Estimated by a model fitted to DFT

Calculations on a TiO (001) (C2/m)/NiSb (10-10) (P6$_{3}$/mmc) stack with ML-r2SCAN+rVV10 yield a work per unit area to separate the interface into two free surfaces of 1.8 J m-2.

With ML-r2SCAN+rVV10, we obtain for a ScAl$_{3}$ (111) (Pm-3m)/PdCoO$_{2}$ (0001) (R-3m) stack a work per unit area to separate the interface into two free surfaces of 5.7 J m-2.

With ML-r2SCAN+rVV10, we obtain for a Ra (110) (Im-3m)/NiSi$_{3}$P$_{4}$ (102) (I-42m) stack (remark: this method failed a lab check: work of separation) a work per unit area to separate the interface into two free surfaces of 1.5 J m-2.

Calculations on Cmcm Nb2B3(010) on P41212 Ti5Si4(100) with ML-r2SCAN+rVV10 yield a work per unit area to separate the interface into two free surfaces of 4 J m-2.

Calculations on a ScGe$_{2}$ (001) (Cmcm)/Ir$_{3}$Si$_{4}$ (100) (Pnma) stack with ML-r2SCAN+rVV10 yield a work per unit area to separate the interface into two free surfaces of 2.5 J m-2.

Calculations on the hexagonal AlN (10-10)/cubic K2PtCl6 (100) interface with ML-r2SCAN+rVV10 yield a work per unit area to separate the interface into two free surfaces of 0.6 J m-2.

With ML-r2SCAN+rVV10, we obtain for R-3m NaYS2(10-14) on Cmc21 BaMgF4(010) a work per unit area to separate the interface into two free surfaces of 0.8 J m-2.

Calculations on an Ag (111) (Fm-3m)/MoB$_{2}$ (01-12) (R-3m) stack with ML-r2SCAN+rVV10 yield a work per unit area to separate the interface into two free surfaces of 2.4 J m-2.

Calculations on a TiS$_{2}$ (0001) (P-3m1)/MgAl$_{2}$O$_{4}$ (100) (Fd-3m) stack with ML-r2SCAN+rVV10 yield a work per unit area to separate the interface into two free surfaces of 0.2 J m-2.

Calculations on a Bi$_{2}$Te$_{2}$Se (0001) (R-3m)/ZrSe$_{2}$ (0001) (P-3m1) stack with ML-r2SCAN+rVV10 yield a work per unit area to separate the interface into two free surfaces of 0.2 J m-2.

Calculations on Pm-3m ScRh3(100) on Cmcm KCuO2(010) with ML-r2SCAN+rVV10 (remark: this method failed a lab check: work of separation) yield a work per unit area to separate the interface into two free surfaces of 0.4 J m-2.

With ML-r2SCAN+rVV10, we obtain for a RuSi (100) (P2$_{1}$3)/GaN (10-10) (P6$_{3}$mc) stack a work per unit area to separate the interface into two free surfaces of 2.1 J m-2.